Estimates, from a fitted model

Columns: ML-estimated formation enthalpy [eV/atom]; ML-estimated thermal conductivity λ [W m⁻¹ K⁻¹]; ML-estimated highest optical phonon frequency [meV]; ML-estimated Debye characteristic temperature [K]; ML-estimated point of fusion [K]
Bi<sub>2</sub>CoO<sub>4</sub>: -1.28, 1.88, 77, 235, 1264
Rb2HfCl6: -2.30, 0.88, 40, 161, 1057
Ir<sub>13</sub>La (Fm-3c): -0.11, 32.2, 28, 323, 2520
HgI<sub>4</sub>S: -0.13, 0.52, 42, 98.3, 511
Co<sub>2</sub>Dy<sub>2</sub>O<sub>7</sub>: -2.45, 3.87, 86, 469, 1711
AsNi2: -0.29, 13.7, 35, 298, 1278
H<sub>3</sub>Sc (Fm-3m): -0.52, 13.9, 190, 705, 1241
Nb<sub>2</sub>O<sub>9</sub>Sr<sub>4</sub>: -3.19, 2.29, 99, 410, 2170
KS3: -0.63, 1.51, 63, 218, 562
Fe<sub>1.04</sub>Co<sub>0.01</sub>Te: -0.13, 3.33, 29, 190, 1205
BaS<sub>4</sub>Te: -0.87, 0.94, 50, 194, 946
Ba<sub>5</sub>CrS<sub>8</sub> (P2<sub>1</sub>/c): -1.92, 0.78, 53, 221, 1501
BaLi<sub>2</sub>: -0.05, 11.8, 33, 157, 573
KMnSe4 (I41/a): -0.69, 1.09, 35, 163, 821
O<sub>11</sub>Se<sub>2</sub>V<sub>2</sub> (P2<sub>1</sub>/c): -1.42, 3.40, 130, 388, 706
AuP<sub>2</sub>: -0.13, 2.69, 60, 284, 1115
Hf<sub>0.736</sub>Mn<sub>0.184</sub>Se: -1.28, 2.93, 30, 258, 1932
Zr<sub>0.23</sub>Y<sub>0.77</sub>O<sub>1.926</sub>: -3.74, 2.19, 97, 535, 2587
AlN<sub>2</sub>Na<sub>3</sub>: -0.61, 4.16, 83, 506, 1173
C<sub>6</sub>O<sub>6</sub>Se: -0.53, 3.13, 270, 224, 386
AuIr<sub>2</sub>: 0.22, 52, 24, 286, 1942
Cs<sub>0.02</sub>Li<sub>0.98</sub>AlH<sub>4</sub>: -0.21, 4.85, 230, 445, 432
CrFe<sub>3</sub>LaO<sub>15</sub>Rh<sub>6</sub>: -1.54, 4.06, 83, 413, 1700
Te2SeO8 (Pbam): -0.94, 4.90, 110, 311, 840